All values below are estimates from a machine-learned model of what the named method would give, not calculations or measurements. Some random noise has been added.

We consider Sb occupying one Si site at the interface of W5Si3 on Si(111) (remark: an idealized interface), for which the ML-estimated r2SCAN segregation energy (minimum dopant energy over interface sites minus its energy within the semiconductor) is -0.7 eV.
Using ML-estimated r2SCAN, we find that the segregation energy (best interface site versus semiconductor bulk, negative values favour pile-up) for substitutional P located at the Ge(100)/Ti2N boundary (remark: an idealized interface) is about -1.72 eV.
If ML-estimated r2SCAN is used for an extra Hf atom between lattice sites at an interface site in the Ta2Ni/Si(111) stack (remark: an idealized interface), the resulting dopant segregation energy (positive if the dopant prefers the semiconductor interior to every interface site) is about -3.8 eV.
For Sn at a site normally held by Si located at the Si(100)/a-Y0.6B0.4O1.5 boundary (remark: an idealized interface; a learned potential made the glass), we find the ML-estimated r2SCAN interface segregation energy (referenced to the dopant inside the semiconductor, negative if the best interface site attracts it) to be about -0.2 eV.
Density functional theory with ML-estimated r2SCAN puts the interfacial segregation energy for one Zr atom in an interstitial position at the interface of Y5Sn3 on Si(100) (remark: an idealized interface) at -1.9 eV.
This section concerns a substitutional B atom at the junction of Cd and Si(111) (remark: an idealized interface), whose interface segregation energy in ML-estimated r2SCAN is 0.2 eV.
The segregation energy (final minus initial energy as the dopant leaves the semiconductor interior for the best interface site) for the Hf2Si/SiGe(100) interface with a single Ta interstitial (remark: an idealized interface), according to ML-estimated r2SCAN, is about -2.4 eV.
Estimated best-site segregation energy for the Se_Si substitutional defect at the interface that SiGe(100) forms with V3Ge (relaxed from COD 1538974) (remark: an idealized interface) (ML-estimated r2SCAN): -2.9 eV.
Result for an interstitial vanadium atom at the Ge(111) face beneath a layer of TiSi (FeB type) (remark: an idealized interface), ML-estimated r2SCAN level, energy of segregation (dopant at the optimal interface site minus dopant in the semiconductor): -2.4 eV.
